Formula; Symmetry; Method; Average electron effective mass [mₑ]
Al2Cd4In2Au2S11; P-1; ML-r2SCAN+rVV10; 0.235
beryllium aluminum hafnium oxide Be3Al2Hf6O18; P6/mcc; ML-DFT (r2SCAN); 1.30
KPr(SO4)2; P3; ML-DFT (r2SCAN); 5.1
magnesium cobalt niobium oxide Mg2CoNbO6; P2_1/c; ML-r2SCAN+U, without spin-orbit coupling, over all directions; 1.20
Rb2TiI5BrF4; P2_1; ML-r2SCAN+rVV10; 2.26
FrCsMnMo2S5; C2/m; ML-DFT (r2SCAN); 3.3
SrTa6TiO18; P4mm; ML-DFT (r2SCAN); 0.90
ScFeCrO5; P21/c; ML-r2SCAN+U; 4.6
YNi2SbO6; R3; ML-r2SCAN+U; 0.43
BaBiZn3CoO7; Cmc21; ML-r2SCAN+U; 21.8
sodium lead bismuth fluoride NaPbBiF8; I-4; ML-DFT (r2SCAN); 1.71
ZrNbO4F; P222_1; ML-DFT (r2SCAN); 1.59